Estimates for ideal, clean interfaces

According to ML-predicted r²SCAN+rVV10, yttrium(0001)/dinickel boride (101) (CuAl2 type) (remark: this method has passed no lab check, and failed one on pairs that react) has a separation work of 4.2 J/m2.

At the ML-predicted r²SCAN+rVV10 level, calcium(111)/hafnium germanate (112) (scheelite type) (remark: this method failed a lab check: a work of adhesion's change between two substrates) shows a separation work of 2.7 J/m2.

According to ML-predicted r²SCAN+rVV10, Cmcm TiSi2(001) on Pna21 BeSiN2(010) (remark: this method failed a lab check: work of separation) has an ideal work of separation (W_sep) of 1.8 J/m2.

According to ML-predicted r²SCAN+rVV10, a VIr3(110) [Pm-3m]/mercuric fluoride (110) [Fm-3m] stack (remark: this method failed a lab check: work of separation) has an ideal work of separation (W_sep) of 3 J/m2.

According to ML-predicted r²SCAN+rVV10, Fm-3m Ag(110) on I41/amd GdVO4(110) (remark: this method failed a lab check: work of separation) has an ideal work of separation (W_sep) of 0.7 J/m2.

According to ML-predicted r²SCAN+rVV10, a Nb21S8(110) [I4/m]/neodymium(0001) [P63/mmc] stack has an ideal work of separation (W_sep) of 2.8 J/m2.

At the ML-predicted r²SCAN+rVV10 level, a zinc gallium telluride (001) [I-4]/cadmium sulfide (110) [F-43m] stack shows an ideal work of separation (W_sep) of 0.5 J/m2.

According to ML-predicted r²SCAN+rVV10, a VRh3(111) [Pm-3m]/NbRu(101) [P4/mmm] stack has an ideal work of separation (W_sep) of 5.1 J/m2.

At the ML-predicted r²SCAN+rVV10 level, an ErMg(111) [Pm-3m]/AlGaN2(010) [Pmc21] [wurtzite (10-10)] stack (remark: this method failed a lab check: work of separation) shows an ideal work of separation (W_sep) of 2.8 J/m2.

According to ML-predicted r²SCAN+rVV10, a tantalum arsenide (103) [I41md]/indium monotelluride (111) [Fm-3m] stack has an ideal work of separation (W_sep) of 1.1 J/m2.

According to ML-predicted r²SCAN+rVV10, a NaScO2(0001) [R-3m]/scandium nitride (100) [Fm-3m] stack has an ideal work of separation (W_sep) of 0.5 J/m2.

At the ML-predicted r²SCAN+rVV10 level, a Zr2Se(100) [Pnnm]/copper gallium sulfide (110) [I-42d] stack (remark: this method failed a lab check: work of separation) shows an ideal work of separation (W_sep) of 1.6 J/m2.

At the ML-predicted r²SCAN+rVV10 level, Fd-3m Ti2C(110) on P63/mmc NbSe2(0001) shows an ideal work of separation (W_sep) of 2.7 J/m2.

According to ML-predicted r²SCAN+rVV10, a Cu3Sn(001) [Pmmn]/zirconium monogermanide (010) [Pnma] stack has an ideal work of separation (W_sep) of 2 J/m2.

According to ML-predicted r²SCAN+rVV10, a thallium chloride (110) [Pm-3m]/tantalum(V) nitride (001) [Cmcm] stack has an ideal work of separation (W_sep) of 1 J/m2.

According to ML-predicted r²SCAN+rVV10, a tungsten(100) [Pm-3n]/silver(111) [Fm-3m] stack has an ideal work of separation (W_sep) of 3.3 J/m2.

According to ML-predicted r²SCAN+rVV10, a ditungsten carbide (010) [Pbcn]/indium vanadate (010) [Cmcm] stack (remark: this method failed a lab check: work of separation) has an ideal work of separation (W_sep) of 2.6 J/m2.

At the ML-predicted r²SCAN+rVV10 level, an yttrium diboride (10-11) [P6/mmm]/barium hexafluorogermanate (10-10) [R-3m] stack (remark: this method failed a lab check: work of separation) shows an ideal work of separation (W_sep) of 0.9 J/m2.

At the ML-predicted r²SCAN+rVV10 level, I4/m Ti4O5(100) on Fm-3m ZrN(100) shows an ideal work of separation (W_sep) of 1.8 J/m2.

At the ML-predicted r²SCAN+rVV10 level, a RbDyS2(10-14) [R-3m]/silver metagermanate (011) [P212121] stack shows an ideal work of separation (W_sep) of 1.2 J/m2.

According to ML-predicted r²SCAN+rVV10, a BaNb4O6(001) [P4/mmm]/yttrium sesquicarbide (100) [I-43d] stack has an ideal work of separation (W_sep) of 2 J/m2.

According to ML-predicted r²SCAN+rVV10, P63/mmc Cr2AlC(10-10) on Fm-3m LiI(100) (remark: this method failed a lab check: work of separation) has an ideal work of separation (W_sep) of 0.3 J/m2.

According to ML-predicted r²SCAN+rVV10, a tungsten carbide (10-11) [P-6m2]/ruthenium(0001) [P63/mmc] stack has an ideal work of separation (W_sep) of 4.9 J/m2.

According to ML-predicted r²SCAN+rVV10, P42/mnm SnO2(101) on P63mc ZnO(0001)B has an ideal work of separation (W_sep) of 2.1 J/m2.